Predictions of a model fitted to DFT for known or invented materials.

[ML-r²SCAN+rVV10 with HSE06 band edges] rhombohedral tellurium (space group R-3), substitutional As atom, growth conditions most conducive to defect formation (remark: further charges may be stable): defect formation energy at mid-gap = 0.20 eV